Machine-learning estimates, not calculations

Crystal, Method, Remark, Result
Cd(0001) on Si-ended CoSi(111) (FeSi structure), ML-r²SCAN+rVV10, "this method has passed no lab check, and failed one on pairs that react", work of interfacial separation per unit area 1.9 J/m2
orthorhombic PdSi(011)/monoclinic YTaO4(001), ML-r²SCAN+rVV10, this method failed a lab check: work of separation, interface separation energy 1.2 J/m2
hexagonal Zr5Al3C(10-11)/tetragonal Ta2Ni(211), ML-r²SCAN+rVV10, -, interface separation energy 4.3 J/m2
hexagonal Ta5N6(0001)/hexagonal WB2(0001), ML-r²SCAN+rVV10, -, interface separation energy 3.5 J/m2
Fm-3m DyH2(111) on P3121 Te(10-10), ML-r²SCAN+rVV10, this method failed a lab check: work of separation, interface separation energy 1.2 J/m2
tetragonal Mo2N(100)/rhombohedral RbTmS2(10-14), ML-r²SCAN+rVV10, this method failed a lab check: work of separation, interface separation energy 1.3 J/m2
rhombohedral CuAlO2(01-12)/orthorhombic Pb2OClF(010), ML-r²SCAN+rVV10, -, interface separation energy 0.6 J/m2
Pnma NiSi(001) on I4/mmm Ca4Bi2O(001), ML-r²SCAN+rVV10, this method failed a lab check: work of separation, interface separation energy 1.2 J/m2